Neural-network predictions for real and hypothetical materials (not calculations)

According to ML-r2SCAN with HSE06's shift, a-Ge₁₆In₂₅Te₅₉ (remark: a learned potential made the glass; this method failed a lab check) has a predicted Tauc-plot optical bandgap of 0.66 eV. According to ML-r2SCAN with HSE06's shift, amorphous La75Ti25 oxide (remark: a learned potential made the glass; this method failed a lab check) has a predicted Tauc-plot optical bandgap of 4.69 eV. At the ML-r2SCAN with HSE06's shift level, a-Nb₀.₄₆Ge₀.₃₃Ti₀.₂₁O₂.₂₃ (remark: a learned potential made the glass; this method failed a lab check) shows a predicted Tauc-plot optical bandgap of 4.35 eV. According to ML-r2SCAN with HSE06's shift, a-Ag₁₉Ge₄₉Ta₃₂ (remark: a learned potential made the glass; this method failed a lab check) has a predicted Tauc-plot optical bandgap of 1.84 eV. According to ML-r2SCAN with HSE06's shift, a-W₀.₉₄Sc₀.₀₆O₂.₉₁ (remark: a learned potential made the glass; this method failed a lab check) has a predicted Tauc-plot optical bandgap of 3.99 eV. At the ML-r2SCAN with HSE06's shift level, amorphous Hf74Al26 oxynitride with 17% N (remark: a learned potential made the glass; this method failed a lab check) shows a predicted Tauc-plot optical bandgap of 4.20 eV. At the ML-r2SCAN with HSE06's shift level, a-Si₀.₅₉B₀.₃Zr₀.₀₆Al₀.₀₅OxNy (N/(N+O) = 0.16) (remark: a learned potential made the glass; this method failed a lab check) shows a predicted Tauc-plot optical bandgap of 5.12 eV. At the ML-r2SCAN with HSE06's shift level, a-Hf₀.₆₄Nb₀.₂₁Al₀.₁₅O₂.₀₃ (remark: a learned potential made the glass; this method failed a lab check) shows a predicted Tauc-plot optical bandgap of 4.39 eV. At the ML-r2SCAN with HSE06's shift level, a-W₀.₆₆Ti₀.₃₄O₂.₆₆ (remark: a learned potential made the glass; this method failed a lab check) shows a predicted Tauc-plot optical bandgap of 4.03 eV. At the ML-r2SCAN with HSE06's shift level, a-Ge₁₂In₁₁Se₇₇ (remark: a learned potential made the glass; this method failed a lab check) shows a predicted Tauc-plot optical bandgap of 1.46 eV. At the ML-r2SCAN with HSE06's shift level, a-Ge₁₂Sb₁₁Se₇₇ (remark: a learned potential made the glass; this method failed a lab check) shows a predicted Tauc-plot optical bandgap of 1.52 eV. At the ML-r2SCAN with HSE06's shift level, a-Si₀.₄₇Ge₀.₃₉Ti₀.₁₄O₂ (remark: a learned potential made the glass; this method failed a lab check) shows a predicted Tauc-plot optical bandgap of 5.12 eV.